## Al3GeN5Zn (space group No. 20), Ge_Zn
ML-r2SCAN with HSE06 band edges results
remark: further charges may be stable
acceptor ionization energy (0/-1): 4.28 eV